orthorhombic K8Na6Be3Co2O13 [Cmcm] was studied in ML-r2SCAN, where its effective mass of electrons equals 23 m₀.
Within ML-r2SCAN, monoclinic Y3ScCu2Se2SO4 [Pm] is found to have an effective mass of electrons of 0.7 m₀.
Within ML-r2SCAN+U, orthorhombic CoCl2·H2O [Pna2_1] is found to have an effective mass of electrons of 28 m₀.
Within ML-r2SCAN, orthorhombic Sr7SiN6 [Pbcn] is found to have an effective mass of electrons of 0.4 m₀.
Within ML-r2SCAN, orthorhombic ordered K1.5RbNa1.5Zn3O5 [P222_1] is found to have an effective mass of electrons of 0.4 m₀.
Within ML-r2SCAN, triclinic KYHP3O10 [P-1] is found to have an effective mass of electrons of 0.6 m₀.
Within ML-r2SCAN+rVV10, monoclinic Be2Ca2Sb3 [C2/m] is found to have an effective mass of electrons of 0.4 m₀.
KBa3Sb2P10 [Pmc21] was studied in ML-r2SCAN+rVV10, where its effective mass of electrons equals 0.8 m₀.
Within ML-r2SCAN, tetragonal TbTiAsO6 [P4_2nm] is found to have an effective mass of electrons of 1.5 m₀.
rhombohedral SrZr(BO3)2 [R-3] was studied in ML-r2SCAN+rVV10, where its effective mass of electrons equals 2.0 m₀.
Within ML-r2SCAN, CsLu2TlGaAgF12 [P1] is found to have an effective mass of electrons of 1.1 m₀.
monoclinic Pb2Zn3(VO4)2(TeO3)2 [P2_1/c] was studied in ML-r2SCAN, where its effective mass of electrons equals 6 m₀.